Surrogate-model predictions

Fm-3m Pt(100) on I41/amd CaCrO4(101) was studied in ML-estimated r²SCAN+rVV10 (remark: this method failed a lab check: work of separation), where its work of separation per unit area equals 0.82 J/m².